At the ML-r²SCAN level, CaZrNi₄Ir₂ in I4/mmm shows an imaginary part of the dielectric function at 633 nm of 26.6.